Estimated by a model fitted to DFT

{"formula": "film of cubic LuIr₂(100) on hexagonal Nb₄AlC₃(0001)", "xc": "surrogate r²SCAN+rVV10", "work per unit area to separate the interface into two free surfaces [J/m2]": 4.7}
{"formula": "film of cubic Al(100) on hexagonal Ti₃Se₄(101̄0)", "xc": "surrogate r²SCAN+rVV10", "work per unit area to separate the interface into two free surfaces [J/m2]": 1.4}
{"formula": "Fm-3m HfC(100) on Pnma BaH2(001)", "xc": "surrogate r²SCAN+rVV10", "remark": "this method failed a lab check: work of separation", "work per unit area to separate the interface into two free surfaces [J/m2]": 0.8}
{"formula": "film of monoclinic NbSb₂(201̄) on cubic HoMg(100)", "xc": "surrogate r²SCAN+rVV10", "work per unit area to separate the interface into two free surfaces [J/m2]": 2.6}
{"formula": "film of cubic LaNi₂(110) on tetragonal TiAlN₂(001) [rock salt (100)]", "xc": "surrogate r²SCAN+rVV10", "work per unit area to separate the interface into two free surfaces [J/m2]": 2.4}
{"formula": "film of cubic K(100) on cubic YMg(100)", "xc": "surrogate r²SCAN+rVV10", "work per unit area to separate the interface into two free surfaces [J/m2]": 0.6}
{"formula": "film of trigonal Ta₂C(0001) on hexagonal Ti₃AlC₂(0001)", "xc": "surrogate r²SCAN+rVV10", "work per unit area to separate the interface into two free surfaces [J/m2]": 5.5}
{"formula": "film of tetragonal Mo₂N(001) on tetragonal PbTiO₃(210)", "xc": "surrogate r²SCAN+rVV10", "remark": "this method failed a lab check: work of separation", "work per unit area to separate the interface into two free surfaces [J/m2]": 2.2}
{"formula": "film of tetragonal YSi₂(001) on tetragonal BaO₂(001)", "xc": "surrogate r²SCAN+rVV10", "remark": "this method failed a lab check: work of separation", "work per unit area to separate the interface into two free surfaces [J/m2]": 5.3}
{"formula": "film of tetragonal XeF₂(101) on orthorhombic BiGaO₃(001)", "xc": "surrogate r²SCAN+rVV10", "work per unit area to separate the interface into two free surfaces [J/m2]": 0.5}
{"formula": "film of cubic LaRh₂(100) on cubic HoMg(110)", "xc": "surrogate r²SCAN+rVV10", "work per unit area to separate the interface into two free surfaces [J/m2]": 3}
{"formula": "film of orthorhombic TaNi₃(010) on cubic SrF₂(111)", "xc": "surrogate r²SCAN+rVV10", "remark": "this method failed a lab check: work of separation", "work per unit area to separate the interface into two free surfaces [J/m2]": 0.9}
{"formula": "P-3m1 AgScSe2(10-10) on P63mc ZnO(10-10)", "xc": "surrogate r²SCAN+rVV10", "work per unit area to separate the interface into two free surfaces [J/m2]": 0.8}
{"formula": "film of hexagonal NbSi₂(101̄0) on tetragonal CaO₂(001)", "xc": "surrogate r²SCAN+rVV10", "remark": "this method failed a lab check: work of separation", "work per unit area to separate the interface into two free surfaces [J/m2]": 5.5}
{"formula": "film of cubic ScRh₃(111) on cubic Ag(100)", "xc": "surrogate r²SCAN+rVV10", "work per unit area to separate the interface into two free surfaces [J/m2]": 2.8}
{"formula": "film of cubic VH₂(110) on tetragonal Rb₂HgO₂(001)", "xc": "surrogate r²SCAN+rVV10", "remark": "this method failed a lab check: work of separation", "work per unit area to separate the interface into two free surfaces [J/m2]": 0.3}
{"formula": "P21/c MoO2(010) on P4/mmm MnPt(101)", "xc": "surrogate r²SCAN+rVV10", "work per unit area to separate the interface into two free surfaces [J/m2]": 1.9}
{"formula": "film of cubic ZrRu(110) on monoclinic ZrTe₃(001)", "xc": "surrogate r²SCAN+rVV10", "work per unit area to separate the interface into two free surfaces [J/m2]": 2.2}
{"formula": "R-3m B13C2(01-12) on P-43m Cu3VSe4(110)", "xc": "surrogate r²SCAN+rVV10", "remark": "this method failed a lab check: work of separation", "work per unit area to separate the interface into two free surfaces [J/m2]": 1.4}
{"formula": "La(111) on YPO4(100) (zircon structure)", "xc": "surrogate r²SCAN+rVV10", "remark": "this method failed a lab check: a work of adhesion's change between two substrates", "reversible work per unit area to separate the interface into two free surfaces [J/m2]": 1.2}
{"formula": "film of tetragonal CoSn₂(100) on hexagonal WC(101̄1)", "xc": "surrogate r²SCAN+rVV10", "work per unit area to separate the interface into two free surfaces [J/m2]": 2.6}
{"formula": "interface between Li(110) and fluorite-type SrF₂(111)", "xc": "surrogate r²SCAN+rVV10", "remark": "this method failed a lab check: a work of adhesion's change between two substrates", "reversible work per unit area to separate the interface into two free surfaces [J/m2]": 0.5}
{"formula": "Pnma Pt3Ge2(100) on I-4 Ti3Ge(110)", "xc": "surrogate r²SCAN+rVV10", "work per unit area to separate the interface into two free surfaces [J/m2]": 3.6}
{"formula": "film of cubic CoSi(111) on cubic CoGa(111)", "xc": "surrogate r²SCAN+rVV10", "work per unit area to separate the interface into two free surfaces [J/m2]": 4.1}
{"formula": "I4/m Nb21S8(100) on Immm Sr2PdO3(001)", "xc": "surrogate r²SCAN+rVV10", "remark": "this method failed a lab check: work of separation", "work per unit area to separate the interface into two free surfaces [J/m2]": 1.7}
{"formula": "film of trigonal HfTe₂(0001) on hexagonal ScTe(101̄0)", "xc": "surrogate r²SCAN+rVV10", "work per unit area to separate the interface into two free surfaces [J/m2]": 0.2}
{"formula": "interface between Co(0001) and Ti-terminated 211 MAX-type Ti₂SC(0001)", "xc": "surrogate r²SCAN+rVV10", "remark": "this method has passed no lab check, and failed one on pairs that react", "reversible work per unit area to separate the interface into two free surfaces [J/m2]": 4.7}
{"formula": "film of rhombohedral As(0001) on hexagonal AlN(0001)A", "xc": "surrogate r²SCAN+rVV10", "remark": "this method failed a lab check: work of separation", "work per unit area to separate the interface into two free surfaces [J/m2]": 1.7}
{"formula": "film of tetragonal Ti₅Te₄(110) on tetragonal Mn₂Au(001)", "xc": "surrogate r²SCAN+rVV10", "work per unit area to separate the interface into two free surfaces [J/m2]": 1.6}
{"formula": "film of hexagonal Sm(0001) on cubic LaRh₂(111)", "xc": "surrogate r²SCAN+rVV10", "work per unit area to separate the interface into two free surfaces [J/m2]": 2.6}
{"formula": "film of cubic ZrC(100) on cubic Co₂FeSi(110)", "xc": "surrogate r²SCAN+rVV10", "work per unit area to separate the interface into two free surfaces [J/m2]": 3.4}
{"formula": "film of cubic LaH₂(111) on trigonal Ba₅Ta₄O₁₅(0001)", "xc": "surrogate r²SCAN+rVV10", "remark": "this method failed a lab check: work of separation", "work per unit area to separate the interface into two free surfaces [J/m2]": 0.7}